Approximate values: calculated results with some random noise added.

Estimated valence band offset of In0.25Al0.4375Ga0.3125As0.5P0.5 with respect to GaAs for In0.25Al0.4375Ga0.3125As0.5P0.5/GaAs on a (001) GaAs substrate (approximate HSE06 with spin–orbit coupling): -0.42 eV.
If approximate HSE is used for a F–Cd defect pair (F_N–Cd_Ga) in GaN, the resulting association energy (neutral defects, positive if bound) is about 3.4 eV.
Based on approximate r²SCAN, the lowest calculated energy vs. the NN pair (charge -2, separation 4.7 Å) for S on As's site next to a vacancy of Ga in zinc-blende GaAs (F-43m) is estimated at about 0.6 eV.
Question: For substitutional Hf on the Y site (Hf_Y) in cubic Y2O3, what is the E_CBM - E(0/−1) in approximate HSE? Answer: about 0.39 eV.
For the migration barrier along [0 0 1] of P migration by the vacancy mechanism in Si3N4 (P63/m, β-phase, on N's site, paired with a vacancy of N, charge +1) (remark: At the highest saddle the closed shell isn't the lowest electronic state), approximate HSE yields 5.17 eV.
With approximate r²SCAN, the lowest calculated energy vs. the NN pair (charge 0, separation 3.48 Å) for N on O's site next to Ti on Ga's site in β-Ga2O3 (C2/m) is about 0.67 eV.
Evaluating the metastable E(0/−1) - E_VBM for a vacancy–In defect pair (V_As–In_Ga) in GaAs with approximate HSE gives 0.9 eV.
Q: What is the approximate HSE association energy (neutral defects, positive if bound) for F on O's site next to Ge on In's site in bixbyite In2O3 (Ia-3)? A: -0.34 eV.
Going by approximate HSE, the highest TS energy among impurity hops for migration of the Cl_F–V_F pair in CaF2 (Fm-3m, fluorite-type, charge state +1) should be about 0.34 eV.
The approximate PBE0 association energy ((C_O–F_O)^{••} from C_O^{•} + F_O^{•}, positive if bound) for C on O's site next to F on O's site in α-Al2O3 (R-3c) is 0.27 eV.
If approximate r2SCAN+rVV10 with HSE06 band edges is used for Pm-3m TlBr(100) on P4/nmm NdSF(001) (remark: 4f levels left out), the resulting valence band offset of TlBr with respect to NdSF is about 1.63 eV.
